{"compound": "NaZnSb", "space_group": "P63/mmc", "system": "at 300 K", "method": "ML-r2SCAN", "phonon thermal conductivity of the isotopically pure crystal [W/m-K]": 2.15}
{"compound": "Zn3BeTe4", "space_group": "P-43m", "method": "ML-r2SCAN", "κ_L (avg., isotopically pure, 300 K, r2SCAN-BTE) [W/m-K]": 16.5}
{"compound": "K3RbSr16Te18", "space_group": "P2/m", "system": "at 300 kelvin", "method": "ML-r²SCAN+rVV10", "phonon thermal conductivity of the isotopically pure crystal [W/m-K]": 3.5}
{"compound": "KAgUSe3", "space_group": "Cmcm", "system": "at 300 kelvin", "method": "ML-r²SCAN+rVV10", "phonon thermal conductivity of the isotopically pure crystal [W/m-K]": 1.50}
{"compound": "YLuO3", "space_group": "P-3m1", "system": "at 300 kelvin", "method": "ML-r2SCAN", "phonon thermal conductivity of the isotopically pure crystal [W/m-K]": 7.1}
{"compound": "Th3SbAs3", "space_group": "R3c", "system": "at 300 kelvin", "method": "ML-r²SCAN+rVV10", "phonon thermal conductivity of the isotopically pure crystal [W/m-K]": 4.0}
{"compound": "Ra2LaNbO6", "space_group": "C2/m", "system": "at 300 K", "method": "ML-r2SCAN", "phonon thermal conductivity of the isotopically pure crystal [W/m-K]": 1.23}
{"compound": "SrBi2Se2S2", "space_group": "Cccm", "system": "at 300 K", "method": "ML-r²SCAN+rVV10", "phonon thermal conductivity of the isotopically pure crystal [W/m-K]": 1.29}
{"compound": "CsBe2Cl2F15", "space_group": "P4_132", "system": "at 300 kelvin", "method": "ML-r2SCAN", "phonon thermal conductivity of the isotopically pure crystal [W/m-K]": 0.57}
{"compound": "La3Gd2CuAtO8", "space_group": "P4/mmm", "method": "ML-r2SCAN", "κ_L (avg., isotopically pure, 300 K, r2SCAN-BTE) [W/m-K]": 4.1}
{"compound": "ZnS2O4", "space_group": "F-43m", "system": "temperature: 300", "method": "ML-r2SCAN", "κ_L (avg., isotopically pure, 300 K, r2SCAN-BTE) [W/m-K]": 1.49}
{"compound": "ReC2S4", "space_group": "P-1", "system": "temperature: 300", "method": "ML-r²SCAN+rVV10", "κ_L (avg., isotopically pure, 300 K, r2SCAN-BTE) [W/m-K]": 20.0}